Estimates, from a fitted model

# ML-estimated average volume per atom [Å³ per atom]; ML-estimated bulk modulus [GPa]; ML-estimated Debye temperature [kelvin]; ML-estimated energy of formation [eV/atom]
Sr₂Zr₂Au₂NCl₁₅, 27.1, 17, 148, -1.69
TbSc₃Mg₂B₆O₁₇, 10.11, 160, 658, -3.27
CeO₃ (space group Pm3̄m), 13.79, 140, 391, -2.82
Li₃InBi₂O₆ (space group P2₁/c), 13.02, 68, 309, -1.69
Pd₃Sb (space group Pmmn), 16.03, 150, 216, -0.47
Pr₉Nb₅O₅, 21.5, 80, 217, -1.48
MoAs₂NCl₁₂, 26.9, 9, 152, -0.67
H₁₃As₄C₁₁BrO, 12.83, 10, 201, 0.08